# Machine-learning estimates for known or invented materials

[ML-r²SCAN+rVV10] PbBa₂Te₄ (Cmcm): colour CIELAB (L*) = 57.6
[ML-r²SCAN+rVV10] Hg₂C₂S₃I₄ (P2₁/c): cohesive energy with spin-orbit coupling = 2.77 eV/atom